Machine-learning estimates (not first-principles results).

Q: What does ML-DFT (r2SCAN) give for a neutral Zr vacancy in Ba7SrZr8O24 [I4mm] (Zr-rich)?
A: The formation energy before relaxation is 18.7 eV.

Task: estimate the ML-r2SCAN+U result for the neutral point defect Vac_{V} in Co2La6LiO18V2 [P-3m1] (μ_V at the V-rich limit).
Answer: formation energy before relaxation 16.8 eV

Task: estimate the ML-DFT (r2SCAN) result for the neutral point defect V_{Ru} in B2Nb2Ru [P4/mnc] (μ_Ru at the Ru-rich limit).
Answer: formation energy before relaxation 2.46 eV

Q: What does ML-DFT (r2SCAN) give for the neutral point defect V_{In} in Ac2InO6Pd [P21/c] (μ_In at the In-rich limit)?
A: The formation energy before relaxation is 6.4 eV.

Task: estimate the ML-r2SCAN+rVV10 result for the neutral point defect V_{Ga} in ordered GaSb0.25As0.75 [P-43m] (μ_Ga at the Ga-rich limit).
Answer: formation energy before relaxation 3.54 eV

Task: estimate the ML-r2SCAN+rVV10 result for a neutral N vacancy in C14H8In2N6O [C2/c] (N-rich).
Answer: formation energy before relaxation 4.00 eV

Task: estimate the ML-DFT (r2SCAN) result for the neutral point defect V_{Au} in Al4Au [I4/mmm] (μ_Au at the Au-rich limit).
Answer: formation energy before relaxation 1.87 eV

Task: estimate the ML-DFT (r2SCAN) result for the neutral point defect V_{La} in Al2GaLa [Amm2] (μ_La at the La-rich limit).
Answer: formation energy before relaxation 3.93 eV

Task: estimate the ML-DFT (r2SCAN) result for the neutral point defect V_{B} in B2Dy2La [P4/mbm] (μ_B at the B-rich limit).
Answer: formation energy before relaxation 2.14 eV

Q: What does ML-DFT (r2SCAN) give for the neutral point defect V_{Ti} in InPt2Ti [Pmmn] (μ_Ti at the Ti-rich limit)?
A: The formation energy before relaxation is 2.66 eV.

Q: What does ML-DFT (r2SCAN) give for the neutral point defect V_{Si} in IrSi2 [Fm-3m] (μ_Si at the Si-rich limit)?
A: The formation energy before relaxation is 2.09 eV.

Task: estimate the ML-DFT (r2SCAN) result for the neutral point defect V_{Ta} in Hg2O7Ta2 [Cmc21] (μ_Ta at the Ta-rich limit).
Answer: formation energy before relaxation 20.0 eV

Q: What does ML-r2SCAN+rVV10 give for the neutral point defect V_{Sn} in ORa3Sn [Pm-3m] (μ_Sn at the Sn-rich limit)?
A: The formation energy before relaxation is 3.54 eV.

Task: estimate the ML-DFT (r2SCAN) result for the neutral point defect V_{S} in CaS4Sc2 [Pnma] (μ_S at the S-rich limit).
Answer: formation energy before relaxation 4.60 eV

Task: estimate the ML-DFT (r2SCAN) result for a neutral O vacancy in Sr26CaO27 [Fm-3m] (O-rich).
Answer: formation energy before relaxation 6.9 eV

Q: What does ML-DFT (r2SCAN) give for a neutral As vacancy in Al4As3P [P-43m] (As-rich)?
A: The formation energy before relaxation is 4.77 eV.

Q: What does ML-r2SCAN+rVV10 give for the neutral point defect V_{Hf} in Bi3Hf [P21/m] (μ_Hf at the Hf-rich limit)?
A: The formation energy before relaxation is 1.97 eV.

Task: estimate the ML-r2SCAN+rVV10 result for the neutral point defect V_{F} in FI2Sb [C2] (μ_F at the F-rich limit).
Answer: formation energy before relaxation 4.34 eV

Task: estimate the ML-DFT (r2SCAN) result for the neutral point defect V_{Si} in NaSi2Sn2 [I4/mmm] (μ_Si at the Si-rich limit).
Answer: formation energy before relaxation 1.15 eV

Q: What does ML-DFT (r2SCAN) give for a neutral La vacancy in Gd3LaO6 [R-3] (La-rich)?
A: The formation energy before relaxation is 14.4 eV.

Q: What does ML-DFT (r2SCAN) give for a neutral Ga vacancy in PtGa [I41/a] (Ga-rich)?
A: The formation energy before relaxation is 2.49 eV.

Q: What does ML-DFT (r2SCAN) give for the neutral point defect V_{Ta} in Ga3Ta5 [I4/mcm] (μ_Ta at the Ta-rich limit)?
A: The formation energy before relaxation is 3.00 eV.

Q: What does ML-r2SCAN+rVV10 give for the neutral point defect V_{Te} in SeTe [P1] (μ_Te at the Te-rich limit)?
A: The formation energy before relaxation is 1.67 eV.

Task: estimate the ML-DFT (r2SCAN) result for a neutral S vacancy in Ca2SeS [P-4m2] (S-rich).
Answer: formation energy before relaxation 5.4 eV